# A fitted model's guesses

ML-r2SCAN gives amorphous Ti44Zr26Si20Y10 oxide (remark: a learned potential made the glass) a static dielectric constant of 18.8.

ML-r2SCAN predicts that amorphous In56Se32S12 (remark: a learned potential made the glass) has a static dielectric constant of 25.4.

ML-r2SCAN predicts that Al₀.₃₂Ta₀.₂₅Zr₀.₂₃La₀.₂O₁.₈₆₅ glass (remark: a learned potential made the glass) has a static dielectric constant of 18.2.

ML-r2SCAN gives AlSiZrOxNy glass (Al:Si:Zr = 44:30:26, O:N = 67:33) (remark: a learned potential made the glass) a static dielectric constant of 12.1.

ML-r2SCAN predicts that amorphous Mg77Al23 oxide (remark: a learned potential made the glass) has a static dielectric constant of 9.6.

ML-r2SCAN gives amorphous Ga58Cu42 oxynitride with 63% N (remark: a learned potential made the glass) a static dielectric constant of 14.3.

ML-r2SCAN gives Si₀.₆₇Ti₀.₁₇Mg₀.₀₉La₀.₀₇O₁.₈₇₅ glass (remark: a learned potential made the glass) a static dielectric constant of 7.13.

ML-r2SCAN gives amorphous Ge45As29Se26 (remark: a learned potential made the glass) a static dielectric constant of 20.3.

ML-r2SCAN predicts that YSiOxNy glass (Y:Si = 50:50, O:N = 23:77) (remark: a learned potential made the glass) has a static dielectric constant of 15.7.

ML-r2SCAN gives La₀.₈₈Zn₀.₁₂O₁.₄₄ glass (remark: a learned potential made the glass) a static dielectric constant of 25.9.

ML-r2SCAN gives Sn₅₉Te₄₁ glass (remark: a learned potential made the glass) a static dielectric constant of 39.3.

ML-r2SCAN gives Si₀.₇₆Al₀.₂W₀.₀₄O₁.₉₄ glass (remark: a learned potential made the glass) a static dielectric constant of 4.36.

ML-r2SCAN predicts that La₀.₅₂Hf₀.₂₇Al₀.₂₁O₁.₆₃₅ glass (remark: a learned potential made the glass) has a static dielectric constant of 20.6.

ML-r2SCAN gives SiYCaOxNy glass (Si:Y:Ca = 57:25:18, O:N = 34:66) (remark: a learned potential made the glass) a static dielectric constant of 12.9.

ML-r2SCAN predicts that WHfOxNy glass (W:Hf = 67:33, O:N = 90:10) (remark: a learned potential made the glass) has a static dielectric constant of 12.8.

ML-r2SCAN gives amorphous Al77Y18Ni5 oxide (remark: a learned potential made the glass) a static dielectric constant of 10.6.